Surrogate-model predictions

crystal & theory & remark & work of separation (WoS) [J/m2] \\
\hline
Cu$_2$CdSnS$_4$ (001) with a Rb$_2$HgO$_2$ (001) overlayer & ML-estimated r2SCAN+rVV10 & - & 0.32 \\
Ge (110) with a hexagonal NbN (10$\bar{1}$0) overlayer & ML-estimated r2SCAN+rVV10 & this method failed a lab check: work of separation & 1.31 \\
KH (100) with a Cu$_2$HgSiTe$_4$ (001) overlayer & ML-estimated r2SCAN+rVV10 & - & 0.56 \\
wurtzite CuI (0001)B with a TiRe (111) overlayer & ML-estimated r2SCAN+rVV10 & this method failed a lab check: work of separation & 1.97 \\